A fitted model's guesses for known or invented materials (not simulated directly):

Te57S23Al20 glass; ML-r²SCAN+rVV10 (remark: a learned potential made the glass); ρ: 4.62 g cm⁻³
Al1 Be1 Hf1 N3 (Cc), carbon dopant on a nitrogen site (C_{N}); ML-HSE06 (remark: further charges may be stable); (0/-) defect level above the top of the valence band: 1.26 eV
WO3-SnO2-GeO2-Ga2O3 glass (35.8 mol% SnO2, 18.9 mol% GeO2 and 5.3 mol% Ga2O3, balance WO3); ML-r²SCAN with HSE06's shift (remark: a learned potential made the glass; this method failed a lab check); estimated Tauc bandgap E_g: 3.97 eV
TlReO4 (I41/amd), O vacancy; ML-DD-RSH-CAM (remark: further charges may be stable); (+/0) defect level above the top of the valence band: 2.99 eV
interface of Hg0.375Cd0.625Se0.75Te0.25 with Cd0.125Mg0.875Te, pseudomorphic on MgSe0.375Te0.625(001); ML-HSE06 + spin-orbit coupling (remark: this method failed a lab check); valence band step from Cd0.125Mg0.875Te to Hg0.375Cd0.625Se0.75Te0.25: 0.30 eV
Y2P(SeO4)2·2H2O (P21/c); ML-r²SCAN+U; heat of formation: -2.08 eV atom⁻¹
β-Ga2O3/β-Al0.5In0.5GaO3 on β-Al0.75In0.5Ga0.75O3(010); an ML model of a dielectric-dependent hybrid + spin-orbit coupling (remark: this method failed a lab check); valence band step from β-Al0.5In0.5GaO3 to β-Ga2O3: -0.16 eV
SbTaCo4 (F-43m), (331) surface; ML-r2SCAN; surface energy σ: 1.97 J/m²
non-crystalline Si27.5Ba10.2La4.7O28.8N28.8; ML-r²SCAN+rVV10 (remark: a learned potential made the glass); Young modulus: 90 GPa
Fm-3m YSe(100)/P63/mmc Ti2AlC(0001) interface; ML-r²SCAN+rVV10 (remark: this method failed a lab check); work of separation: 2.20 J/m²
NiZn on top of SiGe(110); ML-r2SCAN; interfacial energy: 0.52 J/m²
As9 Ca6 Ge3 Ru2 Y3 (R3m); ML-r²SCAN+rVV10; estimated energy band gap: 0.00 eV
ScSn2 on top of AlN(10-10); ML-r²SCAN with HSE06 band edges (remark: this method failed a lab check); φ_Bn: 2.17 eV
Co1 Se8 Ta8 (Pnma), selenium hopping between interstitial positions, path: the easiest; ML-r²SCAN on a learned potential's paths; diffusion energy barrier: 0.70 eV
a-SiO2/(La,W)O_x/a-HfO2 (La:W = 75:25 in the interlayer); ML-r2SCAN (remark: a learned potential made the glass; this method failed a lab check; the HfO2 is largely crystalline); threshold-voltage change (ΔV_TH): -0.503 V
Mg1 Mn1 Se3 (P21/m), (001) face; ML-r2SCAN; work function Φ: 5.86 eV